# Predictions of a model fitted to DFT for real and hypothetical materials (not calculations)

- Ba5SrMg4 [P4/mmm, no. 123], Sr_Mg–Mg_Sr double antisite, charge: 0: ML-r²SCAN energy to exchange two nearby atoms 0.11 eV
- Rb3Ga2Ge2Te7 [C2/c, no. 15]: ML-r2SCAN and r2SCAN+rVV10 static dielectric constant 10.3
- La4InSb2 [I-42d, no. 122], (110) surface: ML-r2SCAN+rVV10 surface energy 1.01 J/m2
- a-Zr0.35Zn0.29Hf0.27Ta0.09O1.75: ML-r2SCAN+rVV10 (remark: a learned potential made the glass) density 7.05 g/cm³
- CuHfSnO5 [P21/c]: ML-r2SCAN+rVV10 hole mass 8.5 m_e
- Pt(111) on SnO(001) (litharge structure): ML-r2SCAN+rVV10 with HSE06 band edges electron barrier -0.06 eV
- crystalline Ti3WC4 gate on a-ZrO2, with 4.5 interfacial O atoms per nm²: ML-r²SCAN (remark: a learned potential made the glass) unrelaxed work of separation 3.67 J/m²
- bilayer Mg2In2Te5: ML-r2SCAN+rVV10 (remark: this method failed a lab check) work of separation 0.244 J/m²
- AgInO2 [P63/mmc, no. 194]: ML-r²SCAN static dielectric constant 8.7
- a-P0.5Si0.26Hf0.17Ge0.07O2.25: ML-r2SCAN with HSE06's shift (remark: a learned potential made the glass; this method failed a lab check) estimated Tauc gap 6.42 eV
- Ca3Mn2Al4NiF2 [Pm, no. 6], neutral Mn vacancy, manganese chemical potential at its upper limit: ML-r²SCAN formation energy 0.76 eV
- Mg2Ge2AsP3 [C2, no. 5], As antisite on the P site, under the most favorable growth conditions for the defect: ML-r2SCAN with HSE06 band edges (remark: further charges may be stable) formation energy with Fermi level in mid gap 0.06 eV
- Pd2LaBr2F5 [Cmcm, no. 63], (511) surface: ML-r2SCAN+rVV10 surface energy 0.48 J/m2
- monolayer α-In2Se3 (tetrahedral In down) on Cu(110): ML-r2SCAN+rVV10 unrelaxed work of separation 0.92 J/m²
- RbGd(CO3)2 [Pmc21, no. 26], (011) surface: ML-r²SCAN ionization energy 5.44 eV
- Hf7Ta2C8As2 [P-3m1, no. 164]: ML-r2SCAN+rVV10 formation energy -0.94 eV/atom